Surrogate-model predictions

ML-HSE06 predicts that a single K atom replacing Al next to a single C atom replacing N in wurtzite AlN has an energy released by the reaction C_N(-1) + K_Al(-1) → C_N–K_Al(-2) of 0.72 eV.
ML-estimated HSE06 gives interstitial F next to interstitial O in monoclinic ZrO2 a Fermi-level-dependent binding energy at mid-gap of 0.08 eV.